{"formula": "triclinic K₂Nb₃O₁₁Ru", "sg": "P1", "xc": "ML-r2SCAN0", "estimated bandgap [eV]": 3.19}
{"formula": "Zr3Ti3CrSb2", "sg": "P-62m", "case": "(21-30) surface", "xc": "ML-DFT-r2SCAN", "surface energy [J m-2]": 1.58}
{"formula": "tetragonal AlAs₂Ga", "sg": "P4̄m2", "case": "Au substitutional on Al (Au_Al)", "xc": "ML-DD-RSH-CAM", "remark": "further charges may be stable", "(+1/0) CTL above the VBM [eV]": 0.21}
{"formula": "trigonal Bi₂CoO₁₂RhSe₂", "sg": "P3̄1c", "xc": "ML-r2SCAN+U", "average electron effective mass [m₀]": 1.81}
{"formula": "(0 1 0)-oriented orthorhombic Mo₃Ti surface", "sg": "Cmcm", "xc": "ML-DFT-r2SCAN", "surface energy [J m-2]": 2.70}
{"formula": "Ca₀.₈B₀.₂O₁.₁/1L-MoS₂ insulator-semiconductor interface", "xc": "ML-r2SCAN with hybrid band edges", "remark": "a learned potential made the glass; this method failed a lab check", "conduction band lineup (Ca₀.₈B₀.₂O₁.₁ measured from MoS₂) [eV]": 3.43}
{"formula": "Ti₀.₇Ge₀.₃O₂/GaAs insulator-semiconductor interface", "xc": "ML-r2SCAN with hybrid band edges", "remark": "a learned potential made the glass; this method failed a lab check", "conduction band lineup (Ti₀.₇Ge₀.₃O₂ measured from GaAs) [eV]": 0.98}
{"formula": "hexagonal BiSnY₂", "sg": "P6̄2m", "xc": "ML-r2SCAN+rVV10", "estimated bandgap [eV]": 0.00}